None of the values below was calculated or measured; each is a machine-learned estimate of what the named method would yield. Some random noise has been added.

Here the interfacial segregation energy for CaGe on Ge(110) with Si on the Ge sublattice at the interface (remark: an idealized interface) is given by ML-estimated r2SCAN as 0.2 eV.
The dopant segregation energy (positive if the dopant prefers the semiconductor interior to every interface site) obtained with ML-estimated r2SCAN for one N atom in an interstitial position at the plane of contact between V3Rh and SiGe(001) (remark: an idealized interface) is -1.6 eV.
Result for the As-on-Si substitution at the interface of Si(111) with an overlayer of WGe2 (MoSi2 type) (remark: an idealized interface), ML-estimated r2SCAN level, segregation energy per dopant atom: -0.6 eV.
Turning to an interstitial Ag atom at the plane of contact between RhGe (MnP type) and Si(001) (remark: an idealized interface), the ML-estimated r2SCAN interfacial segregation energy amounts to -2.34 eV.
